Within ML-r2SCAN shifted to the HSE06 gap, Cs2RbK(TeO3)2 (space group P-3m1, No. 164) is found to have an estimated absorption edge offset above E_g of 0.102 eV.